Neural-network predictions for materials that may not exist (not simulated directly)

Task: estimate the ML-r²SCAN result for tetragonal Ca$_2$Sc$_5$GaPd$_6$ (space group P4/nmm, tetragonal).
Answer: ρ(300 K) 34.4 uOhm cm

Task: estimate the ML-r2SCAN+rVV10 result for monoclinic Fr$_2$Ge$_5$TeSe$_5$S (space group C2/m, monoclinic).
Answer: hole effective mass m$_p$* 1.50 mₑ

Task: estimate the ML-r2SCAN with hybrid band edges result for the Al$_{0.8}$Mg$_{0.2}$O$_{1.4}$–ML WS$_2$ interface (remark: a learned potential made the glass; this method failed a lab check).
Answer: band offset CBM(insulator) − CBM(semiconductor) 2.14 eV

Task: estimate the ML-r²SCAN result for monoclinic LiAu$_4$InSn$_6$ (space group C2, monoclinic).
Answer: E$_{form}$ -0.17 eV/atom

Task: estimate the ML-r2SCAN+rVV10 result for an orthorhombic La$_6$GaSi$_2$(101) slab (space group Immm, orthorhombic).
Answer: specific surface energy 1.00 J m-2

Task: estimate the ML-r²SCAN result for CsRb5BaSi8O20 (space group C2221).
Answer: electron effective mass 0.49 mₑ

Task: estimate the ML-r²SCAN result for a dilute solid solution of nickel in fcc metallic rhodium.
Answer: heat of solution with respect to the pure elemental solute 0.16 eV

Task: estimate the ML-r2SCAN+rVV10 with HSE06 band edges result for palmierite-type Sr$_3$V$_2$O$_8$(01-12) on a cubic Cu$_3$VS$_4$(100) substrate.
Answer: band offset VBM(film) − VBM(substrate) -2.29 eV

Task: estimate the ML-r²SCAN result for monoclinic Si(SO$_3$)$_2$ (space group P2$_1$/c, monoclinic) (remark: without LO-TO splitting).
Answer: highest-frequency Γ mode without LO–TO splitting 1098 cm-1

Q: What does ML-r2SCAN+rVV10 give for triclinic Lu$_6$NiCl$_{10}$ (space group P-1, triclinic)?
A: The E$_{form}$ is -2.11 eV/atom.

Task: estimate the ML-r2SCAN with HSE06's shift result for a-Sr$_{15.3}$Sc$_{10.2}$Ti$_{10.2}$Zn$_{6.8}$O$_{57.6}$ (remark: a learned potential made the glass; this method failed a lab check).
Answer: predicted E$_{Tauc}$ 4.65 eV

Q: What does ML-r2SCAN+rVV10 with HSE06 band edges give for cubic KZnF$_3$(110) on an orthorhombic KO(110) substrate?
A: The band offset VBM(film) − VBM(substrate) is -3.60 eV.

Task: estimate the ML-PBE0 result for rhombohedral Mg$_2$GaNbO$_6$ (space group R3, rhombohedral) (remark: without LO-TO splitting).
Answer: highest-frequency Γ mode without LO–TO splitting 785 cm-1

Q: What does ML-r2SCAN+rVV10 give for body-centered cubic Na(100)/antifluorite Na$_2$O(110), coincidence cell 2 (remark: this method failed a lab check)?
A: The interfacial work of separation is 0.49 J m-2.

Task: estimate the ML-r2SCAN+rVV10 result for triclinic C$_9$H$_{13}$Cl$_2$P$_3$O (space group P-1, triclinic).
Answer: hole effective mass m$_p$* 8.4 mₑ

Task: estimate the ML-r2SCAN+rVV10 with HSE06 band edges result for the Al(001)/NaTaO$_3$(010) (orthorhombic perovskite type) interface.
Answer: n-type Schottky barrier 0.05 eV

Q: What does ML-HSE give for triclinic CsRbGeSe$_2$S (space group P-1, triclinic)?
A: The predicted E$_g$ is 3.00 eV.

Task: estimate the ML-r2SCAN+rVV10 with HSE06 band edges result for R-3m RbSmS2(0001) on Pnma GeS(100) (remark: 4f levels left out).
Answer: band offset VBM(film) − VBM(substrate) 1.16 eV

Q: What does ML-r2SCAN and HSE06 give for triclinic Cu$_5$O$_2$(NbO$_4$)$_2$ (space group P-1, triclinic)?
A: The electronic dielectric constant is 4.42.

Task: estimate the ML-HSE result for Ge$_{S}$ in tetragonal ordered Ge$_{0.25}$Si$_{0.75}$S$_2$ (space group P-4, tetragonal) (remark: further charges may be stable).
Answer: (+/0) defect level above the top of the valence band 1.36 eV

Q: What does ML-r²SCAN give for rhombohedral Fr$_3$Zn$_7$TlSn$_6$Sb$_{10}$ (space group R3c, rhombohedral) (temperature: 300)?
A: The direction-averaged phonon thermal conductivity of the isotopically pure crystal at 300 K from the Boltzmann transport equation with r2SCAN is 0.39 W/m·K.

Task: estimate the ML-r²SCAN result for the (001) facet of monoclinic InGeO$_2$(AsO$_4$) (space group P2$_1$/m, monoclinic).
Answer: specific surface energy 0.80 J m-2

Q: What does ML-r2SCAN+rVV10 give for bilayer LuHI (remark: this method failed a lab check)?
A: The work of adhesion is 0.247 J m-2.

Task: estimate the ML-r2SCAN on a learned potential's paths result for Si vacancy (V$_{Si}$) diffusion in tetragonal PmScSiO$_5$ (space group P4/nmm, tetragonal) (ion charge: 3, path: the easiest).
Answer: migration barrier E$_m$ 2.50 eV